Surrogate-model predictions

cubic gallium phosphide, W–F complex (W_Ga–F_i); surrogate HSE06; binding energy of the complex for neutral pair from neutral constituents (energy cost of separating the pair) 1.94 eV
zinc blende gallium arsenide (#216), Cu–Mn complex (Cu_Ga–Mn_Ga); ML-estimated HSE06; binding energy of the complex for Cu_Ga^{-} + Mn_Ga^{-} → (Cu_Ga-Mn_Ga)^{2-} (energy cost of separating the pair) 0.03 eV
β-gallium oxide (#12), O–Li complex (O_Ga–Li_i); ML-HSE06; binding energy of the complex for O_Ga^{0} + Li_i^{+} → (O_Ga-Li_i)^{+} (energy cost of separating the pair) 1.06 eV
HfZrO4 (Pc), Ca on Hf's site next to Mg on Hf's site, an ordered alloy; ML-estimated HSE06; binding energy of the complex for Ca_Hf^{0} + Mg_Hf^{-} → (Ca_Hf-Mg_Hf)^{-} (energy cost of separating the pair) 1.13 eV
4H-silicon carbide, pair made of Si-site vanadium and the Be interstitial; ML-HSE06; binding energy of the complex for vanadium_Si^{-} + Be_i^{0} → (vanadium_Si-Be_i)^{-} (energy cost of separating the pair) 0.97 eV
diamond-cubic Ge (Fd-3m), P on Ge's site next to interstitial Li; ML-estimated HSE06; binding energy of the complex for neutral pair from neutral constituents (energy cost of separating the pair) 0.02 eV
cassiterite (tin dioxide), Al–Be complex (Al_Sn–Be_i); surrogate HSE06; binding energy of the complex for neutral pair from neutral constituents (energy cost of separating the pair) 3.54 eV
ZB indium phosphide, Be–Re complex (Be_In–Re_In); ML-predicted HSE06; binding energy of the complex for Be_In^{-} + Re_In^{+} → (Be_In-Re_In)^{0} (energy cost of separating the pair) 0.29 eV
diamond cubic silicon (#227), Pd–Li complex (Pd_Si–Li_i); ML-HSE06; binding energy of the complex for Pd_Si^{-} + Li_i^{+} → (Pd_Si-Li_i)^{0} (energy cost of separating the pair) 0.68 eV
wurtzite gallium nitride, Si–vacancy complex (Si_Ga–Va_N); surrogate HSE06; binding energy of the complex for Si_Ga^{+} + Va_N^{3+} → (Si_Ga-Va_N)^{4+} (energy cost of separating the pair) -1.58 eV
quartz (silica) (#154), Se–Si complex (Se_O–Si_i); estimated HSE06; binding energy of the complex for neutral pair from neutral constituents (energy cost of separating the pair) 0.91 eV
monoclinic hafnium oxide (#14), Co–Cu complex (Co_i–Cu_i); ML-estimated HSE06; binding energy of the complex for Co_i^{0} + Cu_i^{+} → (Co_i-Cu_i)^{+} (energy cost of separating the pair) 0.4 eV
cuprite cuprous oxide, In–Li complex (In_Cu–Li_Cu); estimated HSE06; binding energy of the complex for Fermi level at the conduction band minimum (energy cost of separating the pair) 0.07 eV
tungstenite (tungsten disulfide) (#194), Be–Ga complex (Be_W–Ga_W); ML-HSE06; binding energy of the complex for neutral pair from neutral constituents (energy cost of separating the pair) 0.7 eV
h-BN (P63/mmc), Be on B's site next to interstitial Na; estimated HSE06; binding energy of the complex for neutral pair from neutral constituents (energy cost of separating the pair) 6.03 eV
magnesium oxide (MgO) (#225), As–H complex (As_O–H_i); ML-estimated HSE06; binding energy of the complex for As_O^{-} + H_i^{-} → (As_O-H_i)^{2-} (energy cost of separating the pair) -0.04 eV
2H-tungsten diselenide (#194), C–W complex (C_Se–W_Se); ML-estimated HSE06; binding energy of the complex for neutral pair from neutral constituents (energy cost of separating the pair) 0.3 eV
C (Fd-3m), interstitial Na next to interstitial Na; ML-estimated HSE06; binding energy of the complex for Fermi level at the conduction band minimum (energy cost of separating the pair) 0.79 eV
wurtzite aluminum nitride (#186), La–Mn complex (La_Al–Mn_i); estimated HSE06; binding energy of the complex for La_Al^{0} + Mn_i^{+} → (La_Al-Mn_i)^{+} (energy cost of separating the pair) 0.39 eV
argutite (germanium dioxide), Ga–Cr complex (Ga_Ge–Cr_i); ML-predicted HSE06; binding energy of the complex for Ga_Ge^{-} + Cr_i^{3+} → (Ga_Ge-Cr_i)^{2+} (energy cost of separating the pair) 1.54 eV
bixbyite In2O3 (Ia-3), Be on In's site next to interstitial O; estimated HSE06; binding energy of the complex for Be_In^{0} + O_i^{0} → (Be_In-O_i)^{0} (energy cost of separating the pair) 1.43 eV
tetragonal tin monoxide, pair made of Re on the Sn site and S on the O site; ML-predicted HSE06; binding energy of the complex for Re_Sn^{3+} + S_O^{0} → (Re_Sn-S_O)^{3+} (energy cost of separating the pair) 0 eV
molybdenite (molybdenum disulfide) (#194), H–Li complex (H_i–Li_i); surrogate HSE06; binding energy of the complex for H_i^{-} + Li_i^{+} → (H_i-Li_i)^{0} (energy cost of separating the pair) 0.92 eV
θ-Al2O3 (C2/m), C on O's site next to Hf on Al's site; surrogate HSE06; binding energy of the complex for C_O^{3+} + Hf_Al^{+} → (C_O-Hf_Al)^{4+} (energy cost of separating the pair) -1.36 eV
monoclinic ZrO2 (P21/c), Hf on Zr's site next to Sb on Zr's site; ML-estimated HSE06; binding energy of the complex for neutral pair from neutral constituents (energy cost of separating the pair) -0.01 eV
calcium fluoride (CaF2) (#225), Ge–Ge complex (Ge_Ca–Ge_Ca); estimated HSE06; binding energy of the complex for neutral pair from neutral constituents (energy cost of separating the pair) 1.11 eV
Si2N2O (Cmc21), Mn on Si's site next to Sn on Si's site; ML-predicted HSE06; binding energy of the complex for Fermi level in the middle of the gap (energy cost of separating the pair) 0.2 eV
rutile titanium dioxide (#136), Se–O complex (Se_O–O_i); ML-estimated HSE06; binding energy of the complex for Se_O^{0} + O_i^{0} → (Se_O-O_i)^{0} (energy cost of separating the pair) 0.23 eV